Machine-learning estimates, not calculations

- 4H-SiC (space group P63mc), nearest-neighbour configuration of an extra K atom between lattice sites and the Bi-on-Si substitution: ML-HSE06 charge-conserving binding energy for Bi_Si(-1) + K_i(+1) → Bi_Si–K_i(0) 0.73 eV
- Hf0.5Zr0.5O2 in hafnia's polar orthorhombic form, with Hf and Zr in alternate (001) planes, complex of Y in place of one Zr atom and a Zr_i interstitial: surrogate HSE06 association energy for Y_Zr(-1) + Zr_i(+1) → Y_Zr–Zr_i(0) 0.41 eV
- monoclinic ZrO2, nearest-neighbour pair of Mg on the Zr sublattice and a single Ba atom replacing Zr: estimated HSE06 binding energy (positive if they attract) (Fermi level at the host's own trapped hole's level) 0.39 eV
- 2H-WSe2, substitutional O on the Se site with the Na_i defect as its nearest neighbour: ML-estimated HSE06 binding energy for all-neutral constituents 0.03 eV